Predictions of a model fitted to DFT (not calculations):

Be₂TiGeAs₄ [I-4]
functional: ML-r²SCAN
lattice contribution to the thermal conductivity at 300 K (directional average, single isotope per element, r2SCAN + BTE): 35 W m⁻¹ K⁻¹

manganous fluoride (MnF₂) [C2], at 300 K
functional: ML-r2SCAN+rVV10
isotope-pure lattice thermal conductivity (LTC): 3.7 W m⁻¹ K⁻¹

Mg₂Si₂AsP₃ [C2]
functional: ML-r2SCAN+rVV10
lattice contribution to the thermal conductivity at 300 K (directional average, single isotope per element, r2SCAN + BTE): 19.5 W m⁻¹ K⁻¹

CoAl₃O₆ [Pc], at 300 K
functional: ML-r²SCAN
isotope-pure lattice thermal conductivity (LTC): 27.7 W m⁻¹ K⁻¹

Be₂Ge₃O₈ [Pmn2₁], at 300 K
functional: ML-r²SCAN
isotope-pure lattice thermal conductivity (LTC): 26.8 W m⁻¹ K⁻¹

BaRhTaO₆ [P-3], at 300 K
functional: ML-r²SCAN
isotope-pure lattice thermal conductivity (LTC): 2.48 W m⁻¹ K⁻¹

Be4AlTl2GaO8 [C2/m], temperature: 300
functional: ML-r²SCAN
lattice contribution to the thermal conductivity at 300 K (directional average, single isotope per element, r2SCAN + BTE): 4.3 W m⁻¹ K⁻¹

ScGe₃N₅ [P2₁/m], at 300 K
functional: ML-r²SCAN
isotope-pure lattice thermal conductivity (LTC): 19.8 W m⁻¹ K⁻¹

Gd2TiO5 [Pnma], at 300 K
functional: ML-r²SCAN
isotope-pure lattice thermal conductivity (LTC): 6.4 W m⁻¹ K⁻¹

BaInCrF₆ [P-1], at 300 K
functional: ML-r²SCAN
isotope-pure lattice thermal conductivity (LTC): 0.90 W m⁻¹ K⁻¹

K₂CuGaS₃ [C2/m], at 300 K
functional: ML-r²SCAN
isotope-pure lattice thermal conductivity (LTC): 1.00 W m⁻¹ K⁻¹

Li₂ThMo₃O₁₂ [C2/c]
functional: ML-r²SCAN
lattice contribution to the thermal conductivity at 300 K (directional average, single isotope per element, r2SCAN + BTE): 1.51 W m⁻¹ K⁻¹

Y₄At₆Xe [Cm]
functional: ML-r²SCAN
lattice contribution to the thermal conductivity at 300 K (directional average, single isotope per element, r2SCAN + BTE): 0.71 W m⁻¹ K⁻¹

KInSiSe2S [P-1]
functional: ML-r²SCAN
lattice contribution to the thermal conductivity at 300 K (directional average, single isotope per element, r2SCAN + BTE): 0.51 W m⁻¹ K⁻¹

Zn₂SiSe₄ [I-4], temperature: 300
functional: ML-r2SCAN+rVV10
lattice contribution to the thermal conductivity at 300 K (directional average, single isotope per element, r2SCAN + BTE): 7.9 W m⁻¹ K⁻¹

BaSrIn₈O₁₄ [R3m]
functional: ML-r²SCAN
lattice contribution to the thermal conductivity at 300 K (directional average, single isotope per element, r2SCAN + BTE): 2.33 W m⁻¹ K⁻¹

Cu₄HgCdSn₂S₈ [C2], at 300 K
functional: ML-r²SCAN
isotope-pure lattice thermal conductivity (LTC): 2.03 W m⁻¹ K⁻¹

NaPbP₃O₉ [P-1], at 300 K
functional: ML-r²SCAN
isotope-pure lattice thermal conductivity (LTC): 1.08 W m⁻¹ K⁻¹

ZnPdTeO₆ [P-31c], at 300 K
functional: ML-r²SCAN
isotope-pure lattice thermal conductivity (LTC): 9.7 W m⁻¹ K⁻¹

CaSi₆ON₈ [Imm2], at 300 K
functional: ML-r²SCAN
isotope-pure lattice thermal conductivity (LTC): 9.6 W m⁻¹ K⁻¹

InAl4Sb5 [R3m], temperature: 300
functional: ML-r2SCAN+rVV10
lattice contribution to the thermal conductivity at 300 K (directional average, single isotope per element, r2SCAN + BTE): 19.6 W m⁻¹ K⁻¹

CaIn₂Nb₂O₉ [Cmc2₁], at 300 K
functional: ML-r²SCAN
isotope-pure lattice thermal conductivity (LTC): 2.30 W m⁻¹ K⁻¹

dimagnesium silicate (Mg₂SiO₄) [R-3m], at 300 K
functional: ML-r2SCAN+U
isotope-pure lattice thermal conductivity (LTC): 15.2 W m⁻¹ K⁻¹

scandium pyrosilicate (Sc₂Si₂O₇) [P2₁/m]
functional: ML-r2SCAN+rVV10
lattice contribution to the thermal conductivity at 300 K (directional average, single isotope per element, r2SCAN + BTE): 8.4 W m⁻¹ K⁻¹